Neural-network predictions for known or invented materials

When Pt<sub>2</sub>Zn in Pnma, no. 62 is calculated with ML-r²SCAN, quasi-harmonic to first order, the average linear CTE at 300 K (r2SCAN) is 11.4 ppm/°C.
We ran ML-r²SCAN, quasi-harmonic to first order on La<sub>4</sub>MnGa<sub>12</sub> in Im-3m, no. 229 and found that its average linear CTE at 300 K (r2SCAN) is 17.2 ppm/°C.
We ran ML-DFT-r2SCAN on Sn<sub>2</sub>Si in I4/mmm, no. 139 and found that its direction-averaged coefficient of linear thermal expansion (CLTE) at 300 K is 9.2 ppm/°C.
We ran ML-DFT-r2SCAN on Mn<sub>10</sub>Fe<sub>5</sub>Tc in Immm, no. 71 and found that its direction-averaged coefficient of linear thermal expansion (CLTE) at 300 K is 12.6 ppm/°C.
When LaNiBiAs in Amm2, no. 38 is calculated with ML-r²SCAN, quasi-harmonic to first order, the average linear CTE at 300 K (r2SCAN) is 13.6 ppm/°C.
We ran ML-r²SCAN, quasi-harmonic to first order on AlSc(BO<sub>3</sub>)<sub>2</sub> in R-3, no. 148 and found that its average linear CTE at 300 K (r2SCAN) is 5.3 ppm/°C.
We ran ML-r²SCAN, quasi-harmonic to first order on SrYBi in P4/nmm, no. 129 and found that its average linear CTE at 300 K (r2SCAN) is 14.7 ppm/°C.
When TiV<sub>8</sub>Cu<sub>9</sub>W<sub>6</sub> in Cmcm, no. 63 is calculated with ML-r²SCAN, quasi-harmonic to first order, the average linear CTE at 300 K (r2SCAN) is 8.3 ppm/°C.
We ran ML-r²SCAN, quasi-harmonic to first order on Ba<sub>2</sub>PdAg in Fm-3m, no. 225 and found that its average linear CTE at 300 K (r2SCAN) is 20.5 ppm/°C.
We ran ML-r²SCAN, quasi-harmonic to first order on Sc<sub>7</sub>BiTeSe<sub>5</sub> in P6<sub>3</sub>/mmc, no. 194 and found that its average linear CTE at 300 K (r2SCAN) is 13.4 ppm/°C.
When CsCu<sub>2</sub>AgBi<sub>4</sub>S<sub>4</sub>O<sub>4</sub> in P-1, no. 2 is calculated with ML-r²SCAN, quasi-harmonic to first order, the average linear CTE at 300 K (r2SCAN) is 18.5 ppm/°C.
We ran ML-r²SCAN, quasi-harmonic to first order on Sr<sub>5</sub>O<sub>4</sub> in Pmmn, no. 59 and found that its average linear CTE at 300 K (r2SCAN) is 14.7 ppm/°C.